These calculated values have been blurred a little, so none is exact.

The approximate DFT (r2SCAN) functional places the interstitial energy in the GaP interior with respect to the main interface site for interstitial F at the GaP/Si(001) interface (impurity sheet density 1.69×10¹⁴ cm⁻²) at 0.5 eV.
The E_rel (Si site, Si0.5Ge0.5 atomic layer 2, main interface site = 0) that approximate DFT (r2SCAN) assigns to substitutional N on Ge or Si sites at the Si0.5Ge0.5/Ge(001) interface (impurity sheet density 1.55×10¹⁴ cm⁻²) (remark: another sort of site lies lower; the alloy is an ordered stand-in) is 0.02 eV.
Estimated ΔE vs. main interface site (As site, 3rd atomic layer of GaAs) for sulfur substituted for arsenic at the interface of Al0.5Ga0.5As grown on GaAs(001) (impurity sheet density 1.56×10¹⁴ cm⁻²) (approximate DFT (r2SCAN)): about 0.18 eV.
The approximate DFT (r2SCAN) number for the energy at the substitutional site in the seventh Ge atomic layer relative to the main interface site of phosphorus occupying the germanium site at the interface of GaAs grown on (001)-oriented germanium (impurity sheet density 1.55×10¹⁴ cm⁻²) is about 0.2 eV.
As for Sn in place of Al or Ga at the interface of AlAs on GaAs(001) (1.56×10¹⁴ per cm²), the ΔE (substituting for Ga in bulk GaAs, relative to the main interface site) with approximate DFT (r2SCAN) comes out at about 0.03 eV.
At the approximate DFT (r2SCAN) level, the impurity energy on the Al sublattice in the first atomic plane of In0.5Al0.5As, referenced to the principal interfacial site for Mg in place of Al, Ga or In at the interface of In0.5Al0.5As on In0.5Ga0.5As(001) (1.44×10¹⁴ per cm²) is 0.01 eV.
The approximate DFT (r2SCAN) substitutional impurity energy in the first atomic plane of germanium, referenced to the principal interfacial site for Al_Ge or Al_Si at the Ge/Si(111) interface (impurity sheet density 1.95×10¹⁴ cm⁻²) is 0.1 eV.
Within the approximate DFT (r2SCAN) approximation, the interstitial energy in the germanium interior with respect to the main interface site for O as an interstitial at the interface of Ge on Si(110) (1.59×10¹⁴ per cm²) takes the value about 1.60 eV.
With exchange and correlation described by approximate DFT (r2SCAN), the total energy with the impurity replacing Si in the interior of Si minus that with it at the main interface site for In_Ge or In_Si at the Ge/Si(110) interface (impurity sheet density 1.59×10¹⁴ cm⁻²) is 0.42 eV.
Within approximate hybrid DFT (HSE06), the ΔE (substituting for N in bulk GaN, relative to the main interface site) for carbon substituted for nitrogen at the interface of In0.25Ga0.75N grown on GaN(0001) (impurity sheet density 2.85×10¹⁴ cm⁻²) comes to 0.2 eV.
Within the approximate DFT (r2SCAN) approximation, the energy difference ΔE when replacing N in the fourth GaN atomic layer, measured from the main interface site for arsenic substituted for nitrogen at the interface of AlN grown on GaN(0001) (impurity sheet density 2.85×10¹⁴ cm⁻²) takes the value 0.0 eV.
